Within ML-r2SCAN+rVV10, triclinic MnSn3MoSe7S3 (P-1) is found to have an electron effective mass of 0.7 m_0.

double perovskite Sr2ScSbO6 (P21/c) was studied in ML-r2SCAN, where its electron effective mass equals 0.7 m_0.

Cs2Y2S7 (C2/m) was studied in ML-r2SCAN, where its electron effective mass equals 0.8 m_0.

Within ML-r2SCAN, CaPbF4 (P4/mmm) is found to have an electron effective mass of 0.6 m_0.

tetragonal Rb2PbPa2S7 (I4/mmm) was studied in ML-r2SCAN+rVV10, where its electron effective mass equals 9 m_0.

Within ML-r2SCAN, triclinic Rb3Hg2AsP8 (P-1) is found to have an electron effective mass of 0.7 m_0.

Within ML-r2SCAN+rVV10, tetragonal Co3MnSe4 (I-42m) is found to have an electron effective mass of 1.7 m_0.

monoclinic Rb3AlSe3 (C2/m) was studied in ML-r2SCAN+rVV10, where its electron effective mass equals 0.3 m_0.

C4H14N12O2 (P21/c) was studied in ML-r2SCAN+rVV10, where its electron effective mass equals 8 m_0.

Within ML-r2SCAN+rVV10, monoclinic C7H6N2S3 (P21/c) is found to have an electron effective mass of 5 m_0.

Within ML-r2SCAN, tetragonal K2SbOF5 (I4mm) is found to have an electron effective mass of 0.8 m_0.

GaCoIrAuSe5 (Pnma) was studied in ML-r2SCAN+rVV10, where its electron effective mass equals 0.7 m_0.

Within ML-r2SCAN+U+rVV10, tetragonal Cs2NaU2I3Cl8 (I4/mmm) is found to have an electron effective mass of 16 m_0.

Within ML-r2SCAN, orthorhombic Ba4CrTiS8 (Pmc21) is found to have an electron effective mass of 7 m_0.

monoclinic BaPbHfTiS6 (P21/m) was studied in ML-r2SCAN, where its electron effective mass equals 1.1 m_0.

triclinic Be15NiO16 (P1) was studied in ML-r2SCAN, where its electron effective mass equals 30 m_0.

Within ML-r2SCAN, monoclinic K3VO(PO4)2 (P21/c) is found to have an electron effective mass of 27 m_0.

Within ML-r2SCAN+rVV10, C12H10Br2Te (I41) is found to have an electron effective mass of 3 m_0.

Within ML-r2SCAN+rVV10, P2HC8BrF5 (P1) is found to have an electron effective mass of 3 m_0.

Within ML-r2SCAN+rVV10, hexagonal La3NbO4Br6 (P63/m) is found to have an electron effective mass of 5 m_0.

Within ML-r2SCAN, CsRbNO3 (C2/c) is found to have an electron effective mass of 7 m_0.

Within ML-r2SCAN+rVV10, C32H16GeI2N8 (P-1) is found to have an electron effective mass of 4 m_0.

Within ML-r2SCAN+rVV10, triclinic C7H13ClN2Se (P-1) is found to have an electron effective mass of 4 m_0.

triclinic NbRu2O6 (P1) was studied in ML-r2SCAN+U, where its electron effective mass equals 2.8 m_0.

Within ML-r2SCAN+rVV10, triclinic C12H8CdN2O5 (P-1) is found to have an electron effective mass of 8 m_0.

monoclinic C2H8CaO6As2 (C2/c) was studied in ML-r2SCAN+rVV10, where its electron effective mass equals 1.0 m_0.

Within ML-r2SCAN, rhombohedral Sr6CaCdIrO11 (R3) is found to have an electron effective mass of 11 m_0.

Within ML-r2SCAN+rVV10, monoclinic RbAgBiBr6 (C2) is found to have an electron effective mass of 13 m_0.

monoclinic N16H12O5Zn (P2/c) was studied in ML-r2SCAN+rVV10, where its electron effective mass equals 9 m_0.

MnSiBr6 (P321) was studied in ML-r2SCAN, where its electron effective mass equals 1.4 m_0.

Within ML-r2SCAN+rVV10, monoclinic C6H6BrClKNO3S (P21/c) is found to have an electron effective mass of 6 m_0.

Within ML-r2SCAN+rVV10, monoclinic Ca6AsN2I3 (C2/m) is found to have an electron effective mass of 0.6 m_0.